# Output of a DFT surrogate for possibly hypothetical materials (not first-principles results)

When Ra2MgTeO6 [#156] is calculated with ML-r²SCAN, the electron effective mass m* is 0.4 m_e.
We ran ML-r2SCAN+U+rVV10 on K3Na9Cr4Br24 [#11] and found that its electron effective mass m* is 11 m_e.
When CePu4O10 [#139] is calculated with ML-r²SCAN, the electron effective mass m* is 9 m_e.
When TlBa2BiSe5 [Cmc21] is calculated with ML-r2SCAN+rVV10, the electron effective mass m* is 0.24 m_e.